Estimated by a model fitted to DFT

When diffusion of the Sr(Ni)-Vac(Ni) complex in fluorite-type nickel disilicide is calculated with surrogate DFT-r2SCAN, the migration barrier is 3.39 eV. When diffusion of the Ti(C)-Vac(C) complex in 4H-carborundum (2- charge state) is calculated with ML-predicted DFT-r2SCAN, the migration barrier is 4.34 eV. When diffusion of the Mg(Zn)-Vac(Zn) complex in zinc telluride (2- charge state) is calculated with estimated DFT-r2SCAN, the migration barrier is 1.35 eV. We ran surrogate DFT-r2SCAN on migration of the Fe interstitial in θ-aluminium oxide (2+ charge state) and found that its migration barrier is 0.61 eV. We ran ML-estimated DFT-r2SCAN on Ti migration by the vacancy mechanism in ZnSe (F-43m) (zinc-blende, on Zn's site, paired with a vacancy of Zn, charge 0) and found that its migration barrier is 1.53 eV. We ran ML-estimated DFT-r2SCAN on diffusion of the Ru(Ti)-Vac(Ti) complex in rock salt titanium monocarbide and found that its migration barrier is 5.08 eV. We ran ML-predicted DFT-HSE06 on migration of the Ru interstitial in anatase titania (1+ charge state) and found that its migration barrier is 1.39 eV. We ran ML-estimated DFT-r2SCAN on Co migration by the interstitial mechanism in CaF2 (Fm-3m) (fluorite-type, charge 0) and found that its migration barrier is 0.97 eV. When migration of the Hf interstitial in garnet Y3Al5O12 (4+ charge state) is calculated with ML-DFT-HSE06, the migration barrier is 1.71 eV. We ran ML-predicted DFT-r2SCAN on migration of the C interstitial in wurtzite beryllia (4+ charge state) and found that its migration barrier is 2.6 eV. When Sn migration by the interstitial mechanism in La2O3 (P-3m1) (hexagonal, charge +2) is calculated with estimated DFT-HSE06, the migration barrier is 1.35 eV. We ran ML-DFT-HSE06 on Be migration by the vacancy mechanism in Sc2O3 (Ia-3) (bixbyite, on Sc's site, paired with a vacancy of Sc, charge -4) and found that its migration barrier is 1.99 eV. We ran estimated DFT-r2SCAN on Y migration by the vacancy mechanism in HfO2 (P21/c) (monoclinic, on Hf's site, paired with a vacancy of Hf, charge -5) and found that its migration barrier is 2.76 eV. We ran surrogate DFT-HSE06 on diffusion of the As(O)-Vac(O) complex in monoclinic zirconium oxide (3+ charge state) and found that its migration barrier is 2.44 eV. When migration of the Pd interstitial in orthorhombic disilicon dinitride oxide (2+ charge state) is calculated with ML-estimated DFT-r2SCAN, the migration barrier is 0.67 eV.